compound  symmetry  system  functional  remark  result
Nb₂WRh₉ intermetallic  P4/mmm  -  ML-r²SCAN  -  estimated band gap 0.00 eV
lead europium fluoride PbEuF₇  P2₁  -  ML-r²SCAN  -  G 24.9 GPa
calcium magnesium titanium oxide CaMgTi₂O₆  R3  Brᵢ  an ML model of the study of a defect (r²SCAN, against HSE06's band edges)  further charges may be stable  E_form (mid-gap Fermi level, growth conditions favoring the defect) 6.27 eV
Os(0001) on ZnO(10−10) (wurtzite structure)  -  -  ML-r²SCAN+rVV10  this method failed a lab check  separation work 1.87 J m-2
amorphous Ta49Si27Fe24 oxide  -  -  ML-r²SCAN with HSE06's shift  a learned potential made the glass; this method failed a lab check  estimated band gap energy by the Tauc method 4.63 eV
BiB₂O₄F  P3₂  S_F, at the chemical potential limit most favorable to the defect  ML-r²SCAN with HSE06 band edges  further charges may be stable  formation energy (E_F = E_g/2) 2.14 eV
potassium tin selenide K₂Sn₂Se₃  Pmmn  -  ML-HSE  -  estimated band gap 1.64 eV
a-Ge₃₇As₃₃S₁₅Se₁₅  -  -  ML-r²SCAN+rVV10  a learned potential made the glass  ΔE_f -0.03 eV/atom